crystal	functional	remark	result
β-Ga₁.₂₅Al₀.₇₅O₃/β-AlGaO₃, pseudomorphic on β-In₀.₂₅Ga₁.₇₅O₃(010)	an ML model of a dielectric-dependent hybrid + spin-orbit coupling	this method failed a lab check	conduction-band offset (β-AlGaO₃ minus β-Al₀.₇₅Ga₁.₂₅O₃) 0.30 eV
β-AlGaO₃/β-Al₀.₂₅In₀.₂₅Ga₁.₅O₃, pseudomorphic on β-Ga₂O₃(2̄01)	an ML model of a dielectric-dependent hybrid + spin-orbit coupling	this method failed a lab check	conduction-band offset (β-Al₀.₂₅In₀.₂₅Ga₁.₅O₃ minus β-AlGaO₃) -0.72 eV